Cu2Zn (space group Pnma), (001) surface by ML-BEEF-vdW, on RPBE's structures → ΔE_CO* (BEEF-vdW) -0.49 eV
MnCoB (131) surface (space group Fmmm, orthorhombic) by an ML model of the study of adsorption in HSE06+D4 (starting from r²SCAN+rVV10's structures) → H adsorption energy (HSE06+D4) -0.83 eV
ScCuTeS (110) surface (space group P21/c, monoclinic) by ML-RPBE → RPBE adsorption energy of CO -0.48 eV
Ba2PdAl (11-20) surface (space group R3m, rhombohedral) by ML-RPBE → RPBE ΔE_ads(*Cl) -2.60 eV
NiFe (101) surface (space group P4/mmm, tetragonal) by ML-RPBE → RPBE adsorption energy of OH -0.33 eV
Ni3Se8 (10-11) surface (space group R-3, rhombohedral) by ML-RPBE → RPBE ΔE_ads(*H) 0.13 eV
AcPd3Be2 (space group P6/mmm), (0001) surface by ML-RPBE → RPBE ΔE_ads(*O) -1.90 eV
SnAu3 (space group Fmmm), (110) surface by ML-RPBE → RPBE ΔE_ads(*H) 0.27 eV
K2Ir (001) surface (space group I4/mmm, tetragonal) by an ML model of the study of adsorption in HSE06 (starting from r²SCAN+rVV10's structures) → HSE06 adsorption energy of H -0.27 eV
Mo3Al (space group P63/mmc), (10-13) surface by ML-RPBE → RPBE adsorption energy of OH -1.15 eV
Ho2Li2Bi (010) surface (space group Immm, orthorhombic) by an ML model of the study of adsorption in HSE06 (starting from r²SCAN's structures) → HSE06 adsorption energy of O -3.31 eV
Th5GeSe4 (001) surface (space group I4/m, tetragonal) by ML-RPBE → RPBE ΔE_ads(*H) -0.10 eV
Au20Ga3Pd6 (space group Fm-3m), (111) surface by ML-RPBE → RPBE ΔE_ads(*C) 4.07 eV
Hf2Rh6Au (11-1) surface (space group C2/m, monoclinic) by ML-DFT (r2SCAN) → r²SCAN adsorption energy of H -0.88 eV
ZrSi2N4 (space group P21), (011) surface by an ML model of the study of adsorption in HSE06 (starting from r²SCAN+rVV10's structures) → HSE06 adsorption energy of O 0.82 eV
La2Cu2Ga (010) surface (space group Cmce, orthorhombic) by an ML model of the study of adsorption in HSE06 (starting from r²SCAN's structures) → HSE06 adsorption energy of S -3.17 eV
SrGeRu2O6 (001) surface (space group Amm2, orthorhombic) by an ML model of the study of adsorption in HSE06 (starting from r²SCAN's structures) → HSE06 adsorption energy of N 1.99 eV
Rh3Ga (111) surface (space group Pm-3m, cubic) by an ML model of the study of adsorption in HSE06+D4 (starting from r²SCAN's structures) → H adsorption energy (HSE06+D4) -0.84 eV
Ti4GaN3 (211) surface (space group Pm-3m, cubic) by ML-RPBE → RPBE ΔE_ads(*Cl) -2.18 eV
Ru4Ir3 (100) surface (space group Pnma, orthorhombic) by ML-DFT (r2SCAN) → r²SCAN adsorption energy of F -0.22 eV
Pd5Au7 (001) surface (space group C2/m, monoclinic) by ML-DFT (r2SCAN) → ΔE_CO* (r2SCAN) -1.64 eV
ScCuSiPRh2 (11-20) surface (space group P3m1, trigonal) by an ML model of the study of adsorption in HSE06 (starting from r²SCAN+rVV10's structures) → HSE06 adsorption energy of H -0.59 eV
Ca3CePt4 (111) surface (space group I4/mmm, tetragonal) by ML-DFT (r2SCAN) → r²SCAN adsorption energy of H -0.57 eV
Y4ZnS3 (112) surface (space group I4/mmm, tetragonal) by ML-RPBE → RPBE ΔE_ads(*N) -0.91 eV